Machine-learning estimates (not first-principles results)

SRe2O6 (C2/c, #15) / ML-r2SCAN and r2SCAN+rVV10 / ion-clamped dielectric constant 6.8
film of Zr(0001) (P6_3/mmc) on Cd(0001) (P6_3/mmc) / ML-r2SCAN+rVV10 (remark: this method failed a lab check) / work per unit area to separate the interface into two free surfaces 2.4 J m⁻²
Fm-3m TiC(100) on C2/m CoGe(100) / ML-r2SCAN+rVV10 (remark: this method failed a lab check) / work per unit area to separate the interface into two free surfaces 2.6 J m⁻²
TiWO5 (Pnma, #62) / ML-HSE06, on the structure from r2SCAN / optical dielectric constant ε_∞ calculated with HSE06 4.1